# Approximate values from a learned model for possibly hypothetical materials

We ran ML-DFT-r2SCAN on Mg3InN3 [P2/m] and found that its lateral contraction ratio ν is 0.263.
When Ca<sub>6</sub>La<sub>3</sub>Y<sub>10</sub>As<sub>6</sub>N<sub>8</sub> [R-3m, no. 166] is calculated with ML-r2SCAN+rVV10, the lateral contraction ratio ν is 0.233.
When intermetallic La<sub>5</sub>RuSn<sub>2</sub> [Pbam, no. 55] is calculated with ML-DFT-r2SCAN, the lateral contraction ratio ν is 0.296.
We ran ML-DFT-r2SCAN on lanthanum scandium oxide (La<sub>3</sub>ScO<sub>6</sub>) [R-3, no. 148] and found that its lateral contraction ratio ν is 0.341.
We ran ML-DFT-r2SCAN on scandium titanium gallium carbide (Sc<sub>2</sub>TiGaC) [P4/mmm, no. 123] and found that its lateral contraction ratio ν is 0.178.
We ran ML-r2SCAN+rVV10 on Ga6Fe4SnSb2Se2 [P-4] and found that its lateral contraction ratio ν is 0.265.
We ran ML-DFT-r2SCAN on intermetallic MgAgIn [P-6m2, no. 187] and found that its lateral contraction ratio ν is 0.344.
When SmZnPO [R-3m] is calculated with ML-DFT-r2SCAN, the lateral contraction ratio ν is 0.263.
We ran ML-DFT-r2SCAN on manganese palladium germanide (Mn<sub>4</sub>Pd<sub>3</sub>Ge) [Pmm2, no. 25] and found that its lateral contraction ratio ν is 0.352.
When intermetallic TaVNb<sub>4</sub> [P4/mmm, no. 123] is calculated with ML-DFT-r2SCAN, the lateral contraction ratio ν is 0.399.
When Se<sub>8</sub>H<sub>34</sub>Co<sub>4</sub>N<sub>4</sub>O<sub>18</sub>P<sub>6</sub> [P-1, no. 2] is calculated with ML-r2SCAN+rVV10, the lateral contraction ratio ν is 0.303.
We ran ML-r2SCAN+U on zinc chromium oxide (Zn<sub>2</sub>CrO<sub>5</sub>) [P2/c, no. 13] and found that its lateral contraction ratio ν is 0.340.
When Ba<sub>9</sub>Li<sub>3</sub>In<sub>3</sub>Te<sub>6</sub>O<sub>28</sub> [Pmm2, no. 25] is calculated with ML-DFT-r2SCAN, the lateral contraction ratio ν is 0.268.
We ran ML-DFT-r2SCAN on BaAlAsO [P6<sub>3</sub>mc, no. 186] and found that its lateral contraction ratio ν is 0.269.
We ran ML-DFT-r2SCAN on Ba12Mg9In3Ir4 [P-31m] and found that its lateral contraction ratio ν is 0.279.
When intermetallic YRhIn [P-62m, no. 189] is calculated with ML-DFT-r2SCAN, the lateral contraction ratio ν is 0.367.
When Sr<sub>35</sub>ScSb<sub>14</sub>Se<sub>15</sub>IO<sub>7</sub> [P31m, no. 157] is calculated with ML-r2SCAN+rVV10, the lateral contraction ratio ν is 0.248.
We ran ML-DFT-r2SCAN on Mo3Sn [Pmmn] and found that its lateral contraction ratio ν is 0.298.
When V<sub>2</sub>Ge<sub>4</sub>Se<sub>11</sub> [P-1, no. 2] is calculated with ML-r2SCAN+U, the lateral contraction ratio ν is 0.240.
We ran ML-DFT-r2SCAN on intermetallic Y<sub>2</sub>NiPd [P4/mmm, no. 123] and found that its lateral contraction ratio ν is 0.330.
We ran ML-DFT-r2SCAN on intermetallic Co<sub>2</sub>RhIr<sub>3</sub> [I4<sub>1</sub>/amd, no. 141] and found that its lateral contraction ratio ν is 0.265.
When Be2Cu3AgSn4 [P-4m2] is calculated with ML-DFT-r2SCAN, the lateral contraction ratio ν is 0.328.
When C<sub>9</sub>H<sub>11</sub>P<sub>3</sub>O<sub>2</sub> [Cc, no. 9] is calculated with ML-r2SCAN+rVV10, the lateral contraction ratio ν is 0.293.
When intermetallic Ba<sub>22</sub>CuAg<sub>3</sub>Au<sub>6</sub> [C2, no. 5] is calculated with ML-r2SCAN+rVV10, the lateral contraction ratio ν is 0.291.